Machine-learning estimates for real and hypothetical materials

When hexagonal Pt7WTa6 (space group P-6) is calculated with ML-r2SCAN, the shear modulus is 117 GPa.
We ran ML-r2SCAN+rVV10 with HSE06 band edges on a cubic SrO(100)/cubic Si(100) stack, coincidence cell 2 and found that its valence offset (film less substrate) is -3.0 eV.
We ran ML-r2SCAN on amorphous Fe49B34Ta7Al10 (remark: a learned potential made the glass) and found that its density is 7.5 g/cm³.
We ran ML-r2SCAN on monoclinic Sc6N5 (space group C2/m) and found that its resistivity at 300 K is 18 μΩ cm.
When the VB–InGaAs2(001) interface is calculated with ML-r2SCAN with HSE06 band edges (remark: this method failed a lab check), the electron barrier is -0.1 eV.
When tetragonal AlSr2O3F (space group P4/nmm) is calculated with ML-r2SCAN, the electronic permittivity by r2SCAN is 3.1.
We ran ML-r2SCAN on an isolated Ru solute atom in cubic iridium (space group Fm-3m) and found that its heat of solution from its element is -0.2 eV.
When trigonal Mg2AgSe3 (space group P-3m1) is calculated with ML-r2SCAN, the plasma frequency is 2.7 eV.
We ran an ML model of a dielectric-dependent hybrid+SOC on Sr0.5Ca0.5TiO3/K0.5Na0.5Nb0.5Sb0.5O3 on SrZrO3(001) (remark: this method failed a lab check) and found that its electron barrier from the first layer into the second is 0.1 eV.
When β-copper(II) orthovanadate is calculated with ML-PBEsol+U (remark: without LO-TO splitting), the highest zone-center phonon is 902 cm-1.
We ran ML-r2SCAN on amorphous Bi85P12Ta3 (remark: a learned potential made the glass) and found that its density is 7.8 g/cm³.
We ran ML-r2SCAN, without spin-orbit coupling, over all directions on orthorhombic CaGaB2O6H (space group Pna21) and found that its electron effective mass is 0.5 m_e.
When the rhombohedral Hf2CaNa2N4 (0001) surface (space group R-3m) is calculated with ML-r2SCAN, the ionization potential is 1.9 eV.
We ran ML-r2SCAN on the (01-13) surface of Li6Sc2Mn2B3C3 (space group P3m1) and found that its work function is 3.0 eV.
We ran ML-r2SCAN+rVV10 on the Ag(001)–NaTaO3(001) interface (remark: this method failed a lab check) and found that its work of separation is 0.6 J/m².
When largely disordered LuSc on an a-ZrO2 substrate is calculated with ML-r2SCAN (remark: a learned potential made the glass; this method failed a lab check), the effective work function is 3.5 eV.